compound	symmetry	system	functional	remark	result
BiScO3 (010) deposited on ThOSe (001)	-	-	ML-r2SCAN+rVV10	this method failed a lab check	work of interfacial separation 0.95 J/m2
PtGe2 (110) contact on CdO (100)	-	-	ML-r2SCAN+rVV10 with HSE06 band edges	this method failed a lab check	φBn -0.97 eV
rhombohedral CaNiF6	#166	substitutional Li on the Ca site (Li(Ca)), in the growth regime where the defect forms most readily	ML-r2SCAN with HSE06 band edges	further charges may be stable	formation energy for EF in the middle of the band gap 1.95 eV
rhombohedral Mo3Sc3Sb2	#155	-	ML-r²SCAN	-	plasma energy ħω_p 2.30 eV
non-crystalline SnGeS (atomic ratio Sn:Ge:S = 59:11:30)	-	-	ML-r2SCAN+rVV10	a learned potential made the glass	Young's modulus E 40.6 GPa
YNpS4	R-3m	-	ML-r2SCANh	-	static dielectric constant κ 19.4
tetragonal VGaFe19N6	#83	-	ML-HSE06	-	predicted Eg 0.00 eV
non-crystalline Si–La–Zr–O (29.4 at.% Si, 3 at.% La, 1.4 at.% Zr and 66.2 at.% O)	-	-	ML-r2SCAN with HSE06's shift	a learned potential made the glass; this method failed a lab check	predicted Eg (Tauc) 6.33 eV
orthorhombic Cs7Li7H33C4N17	#62	-	ML-r2SCAN+rVV10	-	effective hole mass 10.4 m₀
amorphous Hf59Si35Y6 oxide	-	-	ML-r2SCAN with HSE06's shift	a learned potential made the glass; this method failed a lab check	predicted Eg (Tauc) 5.82 eV
tetragonal ScCu2Ge2	#139	-	ML-r²SCAN	-	electrical resistivity at 300 K 14.3 μΩ-cm
tetragonal Zr2Cu7AgPd4Rh2	#99	-	ML-r²SCAN	-	predicted Eg 0.00 eV
Na0.5Ag0.5NbO3/PbTiO3, (001) orientation, at the in-plane lattice constant of SrTiO3	-	-	an ML model of a dielectric-dependent hybrid + spin-orbit coupling	this method failed a lab check	band offset VBM(Na0.5Ag0.5NbO3) − VBM(PbTiO3) -0.41 eV
β-Al0.75In0.25GaO3/β-Al0.5Ga1.5O3, (010) orientation, at the in-plane lattice constant of β-Al1.25In0.25Ga0.5O3	-	-	an ML model of a dielectric-dependent hybrid + spin-orbit coupling	this method failed a lab check	band offset VBM(β-Al0.75In0.25GaO3) − VBM(β-Al0.5Ga1.5O3) -0.03 eV
Nb (110)/scheelite-structured LiYF4 (101)	-	-	ML-r2SCAN+rVV10	this method failed a lab check	work of separation (WoS) 0.69 J/m2
tetragonal K2Na4Sr2O5 (100) surface	#136	-	ML-r²SCAN	-	E_vac − E_VBM 2.44 eV
V (110)/HfS2 monolayer contact	-	-	ML-r2SCAN+rVV10 with HSE06 band edges	this method failed a lab check	φBn 0.50 eV
Ni in Ir at 700 K	-	-	ML-r²SCAN	-	GB segregation free energy -0.22 eV
monoclinic CdHCl	#14	-	ML-r²SCAN	-	average electron effective mass 0.40 m₀
tetragonal Lu2MgSe4	#123	-	ML-r²SCAN	-	bulk modulus B 61 GPa
LiO (10-10)/InSe (0001) (P63/mmc) heterojunction	-	-	ML-r2SCAN+rVV10 with HSE06 band edges	-	band offset VBM(LiO) − VBM(InSe) 0.47 eV
body-centered tetragonal In	-	dilute limit of Ti doping	ML-r²SCAN	-	solution energy referenced to the solute's elemental chemical potential 0.28 eV
MgAl2O4 (100)/CaMg2As2 (0001) heterojunction	-	-	ML-r2SCAN+rVV10 with HSE06 band edges	-	band offset VBM(MgAl2O4) − VBM(CaMg2As2) -4.22 eV
monoclinic Cd(IO3)2	#14	-	ML-r2SCAN+rVV10	-	effective hole mass 3.9 m₀
LaScO3/Sr0.5Pb0.5HfO3 on BaZrO3(001)	-	-	an ML model of a dielectric-dependent hybrid + spin-orbit coupling	this method failed a lab check	band offset VBM(LaScO3) − VBM(Sr0.5Pb0.5HfO3) -0.59 eV
IrO2 (110)/MoTe2 monolayer contact	-	-	ML-r2SCAN+rVV10 with HSE06 band edges	this method failed a lab check	φBn 1.27 eV
NaLa5S8	I-4	S vacancy, in the growth that favours it most	ML-r2SCAN with HSE06 band edges	further charges may be stable	formation energy for EF in the middle of the band gap -0.86 eV
trigonal HfS2	#164	substitutional P on the S site (P(S))	ML-r2SCAN+rVV10 with HSE06 band edges	further charges may be stable	(0/1−) CTL above the VBM 0.55 eV
trigonal Sr9Zn3As9Pd25 (3-2-11) surface	#147	-	ML-r²SCAN	-	work function 3.71 eV
In0.25Ga0.75Sb/GaSb on GaAs(001)	-	-	ML-HSE06 + spin-orbit coupling	this method failed a lab check	band offset CBM(GaSb) − CBM(In0.25Ga0.75Sb) 0.19 eV
monoclinic ScGe3B3	#12	-	ML-r²SCAN	-	formation energy -0.13 eV atom⁻¹
Zn0.5625Mg0.4375S/In0.1875Al0.8125As0.75Sb0.25, (001) orientation, at the in-plane lattice constant of InP	-	-	ML-HSE06 + spin-orbit coupling	this method failed a lab check	band offset VBM(Zn0.5625Mg0.4375S) − VBM(In0.1875Al0.8125As0.75Sb0.25) -1.59 eV